Machine-learning estimates for real and hypothetical materials

- trigonal Os2SrO6 (P-31m), V_Sr migration, ion charge: 2, path: the easiest: ML-r²SCAN on a learned potential's paths migration barrier 2.2 eV
- WO3(001) (monoclinic tungsten trioxide structure) with a Ni(111) overlayer: ML-r²SCAN+rVV10 with HSE06 band edges electron barrier 0.2 eV
- cubic Ru2La (Fd-3m): ML-r2SCAN (remark: without LO-TO splitting) top optical phonon 213 cm⁻¹
- monoclinic Ru8Ag8O27 (Pm): ML-r2SCAN plasma frequency 1.3 eV